* PtSe2(0001) (P-3m1)/MgF2(110) (P42/mnm), fit 4: ML-r²SCAN+rVV10 with HSE06 band edges (remark: this method failed a lab check) ΦBn 3.14 eV
* Mn2Au(001) (I4/mmm)/CuBr(100) (F-43m): ML-r²SCAN+rVV10 with HSE06 band edges (remark: this method failed a lab check) ΦBn 1.39 eV
* P6/mmm VB2(10-11) on F-43m CdSe(110): ML-r²SCAN+rVV10 with HSE06 band edges (remark: this method failed a lab check) ΦBn -0.36 eV
* TmAu(110) (Pm-3m)/BaTiO3(100) (Amm2): ML-r²SCAN+rVV10 with HSE06 band edges (remark: this method failed a lab check; 4f levels left out) ΦBn 0.21 eV
* Pd3Sn(110) (Pm-3m)/IrSb3(110) (Im-3): ML-r²SCAN+rVV10 with HSE06 band edges (remark: this method failed a lab check) ΦBn 0.76 eV
* Hf2Si(001) (I4/mcm)/SiO2(001) (I-42d): ML-r²SCAN+rVV10 with HSE06 band edges (remark: this method failed a lab check) ΦBn 2.64 eV
* Nb4O5(100) (P42/nmc)/AlP(110) (F-43m): ML-r²SCAN+rVV10 with HSE06 band edges (remark: this method failed a lab check) ΦBn 0.76 eV
* TaN(10-10) (P-6m2)/Cu2HgSiSe4(010) (Pmn21): ML-r²SCAN+rVV10 with HSE06 band edges (remark: this method failed a lab check) ΦBn 0.51 eV
* Fm-3m Al(110) on P-4m2 InGaAs2(112) [zincblende (110)]: ML-r²SCAN+rVV10 with HSE06 band edges (remark: this method failed a lab check) ΦBn 0.11 eV
* Pm-3m ZrRu(100) on F-43m CdSe(110): ML-r²SCAN+rVV10 with HSE06 band edges (remark: this method failed a lab check) ΦBn -0.17 eV
* Hf5Te4(110) (I4/m)/InF3(01-12) (R-3c): ML-r²SCAN+rVV10 with HSE06 band edges (remark: this method failed a lab check) ΦBn 0.21 eV
* RuAl(110) (Pm-3m)/Bi2OS2(001) (P4/nmm): ML-r²SCAN+rVV10 with HSE06 band edges (remark: this method failed a lab check) ΦBn -0.32 eV
* FePt(101) (P4/mmm)/Cu2SiS3(010) (Cc): ML-r²SCAN+rVV10 with HSE06 band edges (remark: this method failed a lab check) ΦBn 1.42 eV
* Au(110) (Fm-3m)/FeSe2(010) (Pnnm): ML-r²SCAN+rVV10 with HSE06 band edges (remark: this method failed a lab check) ΦBn 1.30 eV
* Ag(100) (Fm-3m)/BaAgSb(10-10) (P63/mmc): ML-r²SCAN+rVV10 with HSE06 band edges (remark: this method failed a lab check) ΦBn 0.53 eV
* Ru(10-11) (P63/mmc)/PbSe(100) (Fm-3m): ML-r²SCAN+rVV10 with HSE06 band edges (remark: this method failed a lab check) ΦBn -0.18 eV
* MoO2(001) (P42/mnm)/ZnAl2Se4(100) (I-4): ML-r²SCAN+rVV10 with HSE06 band edges (remark: this method failed a lab check) ΦBn 0.66 eV
* Au(111) (Fm-3m)/MnO(100) (Fm-3m): ML-r²SCAN+rVV10 with HSE06 band edges (remark: this method failed a lab check) ΦBn 1.73 eV
* PdAs2(100) (Pa-3)/BiPO4(10-10) (P3121): ML-r²SCAN+rVV10 with HSE06 band edges (remark: this method failed a lab check) ΦBn 1.84 eV
* Fe(111) (Im-3m)/Cu2ZnGeS4(001) (I-42m): ML-r²SCAN+rVV10 with HSE06 band edges (remark: this method failed a lab check) ΦBn 0.81 eV
* NbN(10-10) (P-6m2)/BaO2(001) (I4/mmm): ML-r²SCAN+rVV10 with HSE06 band edges (remark: this method failed a lab check) ΦBn 3.08 eV
* PrB6(111) (Pm-3m)/BaZnOS(001) (Cmcm): ML-r²SCAN+rVV10 with HSE06 band edges (remark: this method failed a lab check; 4f levels left out) ΦBn 1.49 eV
* Al(111) (Fm-3m)/P(010) (Cmce): ML-r²SCAN+rVV10 with HSE06 band edges (remark: this method failed a lab check) ΦBn 0.27 eV
* Co(100) (Fm-3m)/AlN(0001)B (P63mc), fit 4: ML-r²SCAN+rVV10 with HSE06 band edges (remark: this method failed a lab check) ΦBn 2.73 eV
* LaRu2(110) (Fd-3m)/ZnSiN2(100) (Pna21): ML-r²SCAN+rVV10 with HSE06 band edges (remark: this method failed a lab check) ΦBn 2.48 eV
* ZrN(100) (Fm-3m)/AlAsO4(10-12) (P3121), fit 2: ML-r²SCAN+rVV10 with HSE06 band edges (remark: this method failed a lab check) ΦBn 1.14 eV
* P63/mmc Re(10-10) on P63/mmc BaAgSb(10-12): ML-r²SCAN+rVV10 with HSE06 band edges (remark: this method failed a lab check) ΦBn 0.35 eV
* P-6m2 WN(0001) on R-3c FeBO3(10-14): ML-r²SCAN+rVV10 with HSE06 band edges (remark: this method failed a lab check) ΦBn 1.00 eV
* P6/mmm ZrB2(10-11) on 4H SiC(0001)A: ML-r²SCAN+rVV10 with HSE06 band edges (remark: this method failed a lab check) ΦBn 1.59 eV
* PrPt2(110) (Fd-3m)/Bi4Te3(01-15) (R-3m): ML-r²SCAN+rVV10 with HSE06 band edges (remark: this method failed a lab check; 4f levels left out) ΦBn 0.07 eV
* YSi2(11-20) (P6/mmm)/TiS3(001) (P21/m): ML-r²SCAN+rVV10 with HSE06 band edges (remark: this method failed a lab check) ΦBn 0.18 eV
* P63/mmc Co(0001) on Pnma YScO3(001): ML-r²SCAN+rVV10 with HSE06 band edges (remark: this method failed a lab check) ΦBn 2.81 eV